Estimated by a model fitted to DFT

ML-r²SCAN+rVV10 gives a V2AlC(0001)/RbH(110) stack (remark: this method failed a lab check: work of separation) a W_sep of 1.3 J m-2.
ML-r²SCAN+rVV10 gives TaN-terminated TaN(11−21) (ε-TaN type) covered by Sc(0001) (remark: this method has passed no lab check, and failed one on pairs that react) a W_sep of 3.8 J m-2.
ML-r²SCAN+rVV10 gives a Ti2GaC(0001)/Cu3VSe4(100) stack (remark: this method failed a lab check: work of separation) a W_sep of 2.6 J m-2.
ML-r²SCAN+rVV10 gives Cu3Au(111) on SrVO3(110) (cubic perovskite structure) (remark: this method has passed no lab check, and failed one on pairs that react) a W_sep of 1 J m-2.
ML-r²SCAN+rVV10 predicts that an Y2BiO2(101)/TeO2(100) stack (remark: this method failed a lab check: work of separation) has a W_sep of 1.4 J m-2.
ML-r²SCAN+rVV10 gives a PtTe2(0001)/Mo2C(101) stack a W_sep of 2.1 J m-2.
ML-r²SCAN+rVV10 predicts that rutile-type RuO2(110) covered by Sr(111) (remark: this method has passed no lab check, and failed one on pairs that react) has a W_sep of 3.4 J m-2.
ML-r²SCAN+rVV10 predicts that a Fe(110)/CdCN2(11-20) stack (remark: this method failed a lab check: work of separation) has a W_sep of 1.6 J m-2.
ML-r²SCAN+rVV10 gives a HfMo2(100)/Ca(100) stack a W_sep of 2.6 J m-2.
ML-r²SCAN+rVV10 gives a V2B3(010)/Cr3C2(001) stack a W_sep of 4.9 J m-2.
ML-r²SCAN+rVV10 predicts that a Lu(0001)/ThOTe(001) stack (remark: this method failed a lab check: work of separation) has a W_sep of 1.6 J m-2.
ML-r²SCAN+rVV10 gives a CuAl(001)/LaMg3(100) stack a W_sep of 2.7 J m-2.
ML-r²SCAN+rVV10 predicts that a V(110)/cubic GeTe(110) stack (remark: this method failed a lab check: work of separation) has a W_sep of 2.8 J m-2.
ML-r²SCAN+rVV10 gives a CaAg(111)/TaN(10-10) (P-6m2) stack a W_sep of 1.8 J m-2.
ML-r²SCAN+rVV10 gives a LaSe(100)/Na(110) stack a W_sep of 0.4 J m-2.
ML-r²SCAN+rVV10 gives a hexagonal CuAlO2(10-10)/K2MgH4(001) stack a W_sep of 0.4 J m-2.
ML-r²SCAN+rVV10 gives a MgAl2O4(110)/AlGaAs2(100) [zincblende (110)] stack a W_sep of 1.6 J m-2.
ML-r²SCAN+rVV10 gives a WB2(0001)/β-Co(100) stack a W_sep of 5.9 J m-2.
ML-r²SCAN+rVV10 gives rock salt-type NaCl(110) covered by Sr(001) (remark: this method failed a lab check: a work of adhesion's change between two substrates) a W_sep of 0.4 J m-2.
ML-r²SCAN+rVV10 gives a NbAs(001)/TaRu(111) stack a W_sep of 4.6 J m-2.
ML-r²SCAN+rVV10 predicts that an Au(110)/Pt2Si(101) stack has a W_sep of 2.4 J m-2.
ML-r²SCAN+rVV10 predicts that an YZn(100)/Ba3V2O8(0001) stack (remark: this method failed a lab check: work of separation) has a W_sep of 0.6 J m-2.
ML-r²SCAN+rVV10 gives a Mo2GaC(0001)/SnO(001) stack (remark: this method failed a lab check: work of separation) a W_sep of 2.1 J m-2.
ML-r²SCAN+rVV10 predicts that a GaSb(110)/SrBi2O4(100) stack has a W_sep of 0.4 J m-2.
ML-r²SCAN+rVV10 gives a WC(11-20)/tetragonal MoO2(001) stack a W_sep of 3.7 J m-2.
ML-r²SCAN+rVV10 predicts that a PrH2(111)/ScPO4(100) stack (remark: this method failed a lab check: work of separation) has a W_sep of 0.9 J m-2.
ML-r²SCAN+rVV10 gives a Li(111)/Hf(10-11) stack a W_sep of 1.9 J m-2.
ML-r²SCAN+rVV10 predicts that an Ag2F(10-10)/YB2(10-11) stack has a W_sep of 2.8 J m-2.
ML-r²SCAN+rVV10 predicts that Fddd TiGe2(111) on I4/mmm MoSi2(110) has a W_sep of 2.3 J m-2.
ML-r²SCAN+rVV10 predicts that orthorhombic perovskite-type YAlO3(010) covered by Sr(001) (remark: this method failed a lab check: a work of adhesion's change between two substrates) has a W_sep of 2.4 J m-2.
ML-r²SCAN+rVV10 gives a BaBr2(100)/rhombohedral GeTe(11-20) stack a W_sep of 0.3 J m-2.
ML-r²SCAN+rVV10 predicts that a TiSi2(001) (Cmcm)/BaTe2(112) stack (remark: this method failed a lab check: work of separation) has a W_sep of 1 J m-2.